Q: What does ML-HSE06 + SOC give for the Cd₀.₉₃₇₅Zn₀.₀₆₂₅Te–InP heterointerface grown on CdTe(110) (remark: this method failed a lab check)?
A: The conduction band offset Ec(second layer) − Ec(first layer) is -1.00 eV.

Task: estimate the ML-HSE06 + SOC result for InP/GaAs0.3125Sb0.6875 on Zn0.375Cd0.625Se(001) (remark: this method failed a lab check).
Answer: conduction band offset Ec(second layer) − Ec(first layer) 0.26 eV

Task: estimate the ML-HSE06 + SOC result for the Al₀.₁₈₇₅In₀.₈₁₂₅P–In₀.₂₅Al₀.₅Ga₀.₂₅As₀.₈₇₅P₀.₁₂₅ heterointerface grown on Si(001) (remark: this method failed a lab check).
Answer: conduction band offset Ec(second layer) − Ec(first layer) 0.12 eV

Q: What does ML-HSE06 + SOC give for the Al₀.₃₇₅Ga₀.₆₂₅As₀.₅₆₂₅Sb₀.₄₃₇₅–InP heterointerface grown on AlAs₀.₆₈₇₅Sb₀.₃₁₂₅(110) (remark: this method failed a lab check)?
A: The conduction band offset Ec(second layer) − Ec(first layer) is -0.46 eV.

Q: What does ML-HSE06 + SOC give for the Al₀.₈₁₂₅In₀.₁₈₇₅As–Ga₀.₇₅In₀.₂₅As heterointerface grown on InP(001) (remark: this method failed a lab check)?
A: The conduction band offset Ec(second layer) − Ec(first layer) is -0.70 eV.

Q: What does ML-HSE06 + SOC give for the Ga₀.₁₂₅Al₀.₈₇₅Sb–CdS₀.₅Se₀.₄₃₇₅Te₀.₀₆₂₅ heterointerface grown on GaSb(001) (remark: this method failed a lab check)?
A: The conduction band offset Ec(second layer) − Ec(first layer) is -1.19 eV.

Task: estimate the ML-HSE06 + SOC result for the In₀.₁₈₇₅Al₀.₁₈₇₅Ga₀.₆₂₅As–Al₀.₆₂₅Ga₀.₃₇₅As₀.₅₆₂₅Sb₀.₄₃₇₅ heterointerface grown on InP(001) (remark: this method failed a lab check).
Answer: conduction band offset Ec(second layer) − Ec(first layer) 0.70 eV

Q: What does ML-HSE06 + SOC give for the Ga₀.₅₆₂₅Al₀.₄₃₇₅Sb–GaSb₀.₆₂₅As₀.₃₇₅ heterointerface grown on GaAs(110) (remark: this method failed a lab check)?
A: The conduction band offset Ec(second layer) − Ec(first layer) is 0.20 eV.

Task: estimate the ML-HSE06 + SOC result for the Sn₀.₀₉₃₇₅Ge₀.₉₀₆₂₅–Si₀.₆₂₅Ge₀.₃₄₃₇₅Sn₀.₀₃₁₂₅ heterointerface grown on Ge(001) (remark: this method failed a lab check).
Answer: conduction band offset Ec(second layer) − Ec(first layer) -0.36 eV

Q: What does ML-HSE06 + SOC give for the In₀.₂₅Ga₀.₇₅As₀.₀₆₂₅Sb₀.₉₃₇₅–In₀.₉₃₇₅Al₀.₀₆₂₅As₀.₇₅Sb₀.₂₅ heterointerface grown on InSb(001) (remark: this method failed a lab check)?
A: The conduction band offset Ec(second layer) − Ec(first layer) is -0.39 eV.

Q: What does ML-HSE06 + SOC give for Si0.75Ge0.25/Al0.4375Ga0.5625As on Si0.3125Ge0.6875(110) (remark: this method failed a lab check)?
A: The conduction band offset Ec(second layer) − Ec(first layer) is 0.49 eV.

Task: estimate the ML-HSE06 + SOC result for Al0.3125Ga0.6875P0.6875Sb0.3125/Zn0.1875Cd0.8125Se on ZnTe(001) (remark: this method failed a lab check).
Answer: conduction band offset Ec(second layer) − Ec(first layer) -0.42 eV

Q: What does ML-HSE06 + SOC give for the Cd₀.₆₈₇₅Zn₀.₃₁₂₅Se–Mg₀.₃₁₂₅Cd₀.₆₈₇₅Se heterointerface grown on InP(001) (remark: this method failed a lab check)?
A: The conduction band offset Ec(second layer) − Ec(first layer) is 0.16 eV.

Q: What does ML-HSE06 + SOC give for In0.3125Ga0.6875As/In0.125Al0.625Ga0.25P on GaAs(001) (remark: this method failed a lab check)?
A: The conduction band offset Ec(second layer) − Ec(first layer) is 0.22 eV.

Task: estimate the ML-HSE06 + SOC result for Hg0.125Mg0.875S/GaAs on InAs(001) (remark: this method failed a lab check).
Answer: conduction band offset Ec(second layer) − Ec(first layer) -0.57 eV

Q: What does ML-HSE06 + SOC give for the ZnSe–In₀.₅Al₀.₄₃₇₅Ga₀.₀₆₂₅P heterointerface grown on ZnSe(001) (remark: this method failed a lab check)?
A: The conduction band offset Ec(second layer) − Ec(first layer) is 0.12 eV.